Compound, Symmetry, System, Functional, Remark, Result
Th2Se5, Pbcn, "Cl on Se's site, in the growth that favours it most", ML-r2SCAN with HSE06 band edges, further charges may be stable, formation energy with Fermi level in mid gap 0.95 eV
orthorhombic SrSc₂O₄, Pnma, missing Sr atom (V_Sr), "an ML model of the study of a defect (r2SCAN, against HSE06's band edges, with one trapped carrier's self-interaction removed)", further charges may be stable, "defect's formation energy in mid-gap, under the growth that favours it -0.19 eV"
tetragonal ordered CdSn₀.₅Ge₀.₅P₂, I4̄, substitutional Al impurity at the Sn site (Al_Sn), "an ML model of the study of a defect (r2SCAN, against HSE06's band edges)", further charges may be stable, "defect's formation energy in mid-gap, under the growth that favours it 0.21 eV"
Ga2O3, C2/m, interstitial H, "an ML model of the study of a defect (r2SCAN, against HSE06's band edges)", further charges may be stable, "defect's formation energy in mid-gap, under the growth that favours it -0.04 eV"
tetragonal ordered Cd₀.₅Zn₀.₅SiAs₂, I4̄, substitutional Al impurity at the Si site (Al_Si), "an ML model of the study of a defect (r2SCAN, against HSE06's band edges)", further charges may be stable, "defect's formation energy in mid-gap, under the growth that favours it -0.12 eV"
ordered inverse spinel Zn₂SnO₄, P4₁22, "interstitial N atom (Nᵢ), growth conditions giving the lowest defect formation energy", ML-r2SCAN with HSE06 band edges, further charges may be stable, formation energy with Fermi level in mid gap 4.94 eV
tetragonal RbY₂Cu₃S₅, I4̄, "native Y interstitial (Yᵢ), growth conditions giving the lowest defect formation energy", ML-r2SCAN with HSE06 band edges, further charges may be stable, formation energy with Fermi level in mid gap 4.50 eV
orthorhombic MgAlON, Pca2₁, native O interstitial (Oᵢ), "an ML model of the study of a defect (r2SCAN, against HSE06's band edges)", further charges may be stable, "defect's formation energy in mid-gap, under the growth that favours it 4.27 eV"
monoclinic Mg₂Tl₂S₃, C2/m, interstitial H atom (Hᵢ), "an ML model of the study of a defect (r2SCAN+rVV10, against HSE06's band edges)", further charges may be stable, "defect's formation energy in mid-gap, under the growth that favours it 1.30 eV"
Mg2GaPN4, Pmn21, "Li on Mg's site, in the growth that favours it most", ML-r2SCAN with HSE06 band edges, further charges may be stable, formation energy with Fermi level in mid gap 0.73 eV
orthorhombic AgHg₂BO₄, Pmn2₁, substitutional Pt impurity at the Hg site (Pt_Hg), "an ML model of the study of a defect (r2SCAN, against HSE06's band edges)", further charges may be stable, "defect's formation energy in mid-gap, under the growth that favours it 1.29 eV"
monoclinic Ca₁₅Ga₁₈Te₁₄S₂₈, P2₁/c, "native Ca interstitial (Caᵢ), growth conditions giving the lowest defect formation energy", ML-r2SCAN with HSE06 band edges, further charges may be stable, formation energy with Fermi level in mid gap 2.15 eV
monoclinic ordered Cs₂Mg₀.₇₅Cd₂.₂₅TeS₃, Pc, substitutional Ag impurity at the Cd site (Ag_Cd), "an ML model of the study of a defect (r2SCAN+rVV10, against HSE06's band edges, with one trapped carrier's self-interaction removed)", further charges may be stable, "defect's formation energy in mid-gap, under the growth that favours it 0.20 eV"
rhombohedral MgTiO₃, R3c, "substitutional Li impurity at the Mg site (Li_Mg), growth conditions giving the lowest defect formation energy", ML-r2SCAN with HSE06 band edges, further charges may be stable, formation energy with Fermi level in mid gap 0.41 eV
tetragonal NaPtPS₄, I4/mcm, "missing P atom (V_P), growth conditions giving the lowest defect formation energy", ML-r2SCAN+rVV10 with HSE06 band edges, further charges may be stable, formation energy with Fermi level in mid gap 2.35 eV
Cu2CdSiSe4, Pmn21, "Ba on Cd's site, in the growth that favours it most", ML-r2SCAN with HSE06 band edges, further charges may be stable, formation energy with Fermi level in mid gap 1.43 eV
monoclinic NaLaSiS₄, P2₁, "missing S atom (V_S), growth conditions giving the lowest defect formation energy", ML-r2SCAN with HSE06 band edges, further charges may be stable, formation energy with Fermi level in mid gap 1.49 eV
LiC2O2, C2/m, "Cl on O's site, in the growth that favours it most", ML-r2SCAN with HSE06 band edges, further charges may be stable, formation energy with Fermi level in mid gap 2.26 eV
tetragonal AgCuMgSiTe₄, I4̄, interstitial H atom (Hᵢ), "an ML model of the study of a defect (r2SCAN, against HSE06's band edges)", further charges may be stable, "defect's formation energy in mid-gap, under the growth that favours it 1.59 eV"
Be2SnSiAs4, I-4, Sb on Si's site, "an ML model of the study of a defect (r2SCAN, against HSE06's band edges)", further charges may be stable, "defect's formation energy in mid-gap, under the growth that favours it 0.87 eV"
hexagonal Cs₃Ga₂Sb₂As₃, P6₃/mmc, "substitutional Ba impurity at the Cs site (Ba_Cs), growth conditions giving the lowest defect formation energy", ML-r2SCAN+rVV10 with HSE06 band edges, further charges may be stable, formation energy with Fermi level in mid gap 0.75 eV
rhombohedral CdIn₄As₄S, R3m, interstitial Ag atom (Agᵢ), "an ML model of the study of a defect (r2SCAN+rVV10, against HSE06's band edges)", further charges may be stable, "defect's formation energy in mid-gap, under the growth that favours it 0.85 eV"
tetragonal MgBe₃Te₄, I4̄2m, "missing Te atom (V_Te), growth conditions giving the lowest defect formation energy", ML-r2SCAN+rVV10 with HSE06 band edges, further charges may be stable, formation energy with Fermi level in mid gap 3.12 eV
tetragonal Lu₂Hg₃Se₂S₄, P4/mbm, "substitutional Tm impurity at the Hg site (Tm_Hg), growth conditions giving the lowest defect formation energy", ML-r2SCAN+rVV10 with HSE06 band edges, further charges may be stable, formation energy with Fermi level in mid gap 0.96 eV
monoclinic RaMo₃O₁₀, P2₁/c, "missing Ra atom (V_Ra), growth conditions giving the lowest defect formation energy", ML-r2SCAN with HSE06 band edges, further charges may be stable, formation energy with Fermi level in mid gap 2.80 eV
orthorhombic UO₂Br, Cmcm, "native Br interstitial (Brᵢ), growth conditions giving the lowest defect formation energy", ML-r2SCAN with HSE06 band edges, further charges may be stable, formation energy with Fermi level in mid gap 2.00 eV
monoclinic CaGeSiO₅, C2/c, "substitutional C impurity at the O site (C_O), growth conditions giving the lowest defect formation energy", ML-r2SCAN with HSE06 band edges, further charges may be stable, formation energy with Fermi level in mid gap 5.00 eV
Hf3GeO8, P1, interstitial H, "an ML model of the study of a defect (r2SCAN, against HSE06's band edges)", further charges may be stable, "defect's formation energy in mid-gap, under the growth that favours it 0.93 eV"
triclinic ordered GeSe₀.₂₅S₀.₇₅, P1̄, substitutional Sb impurity at the Se site (Sb_Se), "an ML model of the study of a defect (r2SCAN+rVV10, against HSE06's band edges)", further charges may be stable, "defect's formation energy in mid-gap, under the growth that favours it 0.86 eV"
orthorhombic Sb₂O₃, Pccn, "interstitial N atom (Nᵢ), growth conditions giving the lowest defect formation energy", ML-r2SCAN with HSE06 band edges, further charges may be stable, formation energy with Fermi level in mid gap 3.38 eV
tetragonal MgBeSn₂P₄, I4̄, "substitutional Al impurity at the Mg site (Al_Mg), growth conditions giving the lowest defect formation energy", ML-r2SCAN with HSE06 band edges, further charges may be stable, formation energy with Fermi level in mid gap 0.01 eV
IrAsS, Pbca, "S vacancy, in the growth that favours it most", ML-r2SCAN with HSE06 band edges, further charges may be stable, formation energy with Fermi level in mid gap 2.48 eV